{"formula": "melt-quenched amorphous (ZnO)0.647(In2O3)0.176(GeO2)0.176", "xc": "ML-r²SCAN", "remark": "a learned potential made the glass", "dielectric constant κ (static)": 13.3}
{"formula": "amorphous Al0.9Tb0.1O1.5/4H-SiC", "xc": "ML-r2SCAN with hybrid band edges", "remark": "a learned potential made the glass; this method failed a lab check; 4f levels left out", "electron injection barrier [eV]": 0.95}
{"formula": "melt-quenched amorphous Si45As37S18 (at.%)", "xc": "ML-r2SCAN+rVV10", "remark": "a learned potential made the glass", "formation energy per atom [eV atom⁻¹]": -0.09}
{"formula": "(010) Ra4ZnFe11O16 surface", "sg": "Pm, monoclinic", "xc": "ML-r²SCAN", "surface energy [J m-2]": 0.83}
{"formula": "Au", "sg": "Fm-3m", "case": "dilute Nb solute", "xc": "ML-r²SCAN", "enthalpy of solution from the pure element [eV]": 0.14}
{"formula": "Rb2PtS2 (001) with a BaF2 (110) overlayer", "xc": "ML-r2SCAN+rVV10", "remark": "this method failed a lab check", "separation work [J m-2]": 0.50}
{"formula": "amorphous Zr0.6Ge0.4O1.6/4H-SiC", "xc": "ML-r2SCAN with hybrid band edges", "remark": "a learned potential made the glass; this method failed a lab check", "electron injection barrier [eV]": 0.49}
{"formula": "film of Ga on c-BN (001)", "xc": "ML-r2SCAN with HSE06 band edges", "remark": "this method failed a lab check", "electron Schottky barrier [eV]": 3.12}